Estimates for ideal, clean interfaces

Q: What does ML-predicted r2SCAN+rVV10 give for PdCu3(111) on top of Cs2HgO2(001) (remark: this method failed a lab check: work of separation)?
A: The ideal work of separation (W_sep) is 0.5 J/m².

Q: What does ML-predicted r2SCAN+rVV10 give for NiSi2(110) on top of RhSi(110)?
A: The ideal work of separation (W_sep) is 2.4 J/m².

Task: estimate the ML-predicted r2SCAN+rVV10 result for OsSi(100) on top of YOF(0001).
Answer: ideal work of separation (W_sep) 0.7 J/m²

Q: What does ML-predicted r2SCAN+rVV10 give for TlBiTe2(0001) on top of GeSe(100)?
A: The ideal work of separation (W_sep) is 0.3 J/m².

Task: estimate the ML-predicted r2SCAN+rVV10 result for AgMg(110) on B-terminated ScB2(0001) (remark: this method has passed no lab check, and failed one on pairs that react).
Answer: separation work 3.2 J/m²

Task: estimate the ML-predicted r2SCAN+rVV10 result for Os(0001) on ZrN(001) (rock salt structure) (remark: this method has passed no lab check, and failed one on pairs that react).
Answer: separation work 3.2 J/m²

Q: What does ML-predicted r2SCAN+rVV10 give for In(101) on top of Pm(0001)?
A: The ideal work of separation (W_sep) is 2.1 J/m².

Q: What does ML-predicted r2SCAN+rVV10 give for P4/mmm NbIr(100) on Pm-3m BaSnO3(100) (remark: this method failed a lab check: work of separation)?
A: The ideal work of separation (W_sep) is 3.1 J/m².

Q: What does ML-predicted r2SCAN+rVV10 give for SrMg2Bi2(10-11) on top of HfGeO4(103)?
A: The ideal work of separation (W_sep) is 1.8 J/m².

Task: estimate the ML-predicted r2SCAN+rVV10 result for LaPt2(110) on top of CoAl(110).
Answer: ideal work of separation (W_sep) 3.2 J/m²

Q: What does ML-predicted r2SCAN+rVV10 give for Zr(0001) on C(111) (diamond structure) (remark: this method failed its lab check)?
A: The separation work is 3 J/m².

Q: What does ML-predicted r2SCAN+rVV10 give for Cu(001) on Ta2C(01−12) (remark: this method has passed no lab check, and failed one on pairs that react)?
A: The separation work is 3.5 J/m².

Task: estimate the ML-predicted r2SCAN+rVV10 result for MgB2(10-10) on top of HoTl(111).
Answer: ideal work of separation (W_sep) 3 J/m²

Task: estimate the ML-predicted r2SCAN+rVV10 result for Be(0001) on β-silicon nitride-structured Si3N4(0001) (remark: this method failed its lab check).
Answer: separation work 1.3 J/m²

Task: estimate the ML-predicted r2SCAN+rVV10 result for PtCoO2(0001) on top of ZnSe(100) (remark: this method failed a lab check: work of separation).
Answer: ideal work of separation (W_sep) 2.9 J/m²

Q: What does ML-predicted r2SCAN+rVV10 give for TaN(10-11) (P-62m) on top of ScNi2(100)?
A: The ideal work of separation (W_sep) is 3.3 J/m².

Q: What does ML-predicted r2SCAN+rVV10 give for ScPt3(100) on top of SrPd5(0001)?
A: The ideal work of separation (W_sep) is 4 J/m².

Task: estimate the ML-predicted r2SCAN+rVV10 result for P4/nmm TaMoN(001) on Cmc21 Gd3GaO6(110) (remark: this method failed a lab check: work of separation).
Answer: ideal work of separation (W_sep) 1.2 J/m²

Q: What does ML-predicted r2SCAN+rVV10 give for P4/mmm PdHg(101) on P2/c InNbO4(010) (remark: this method failed a lab check: work of separation)?
A: The ideal work of separation (W_sep) is 0.8 J/m².

Task: estimate the ML-predicted r2SCAN+rVV10 result for NdTe(100) on top of Nb2B3(010).
Answer: ideal work of separation (W_sep) 2.2 J/m²

Task: estimate the ML-predicted r2SCAN+rVV10 result for TiO(201) on top of SmRh(100).
Answer: ideal work of separation (W_sep) 3.5 J/m²

Task: estimate the ML-predicted r2SCAN+rVV10 result for MgAg(100) on top of LiZn(100).
Answer: ideal work of separation (W_sep) 1.8 J/m²

Q: What does ML-predicted r2SCAN+rVV10 give for Nb2AlC(0001) on top of AuZn(110)?
A: The ideal work of separation (W_sep) is 4 J/m².

Q: What does ML-predicted r2SCAN+rVV10 give for LiI(110) on top of LaInO3(100)?
A: The ideal work of separation (W_sep) is 1.1 J/m².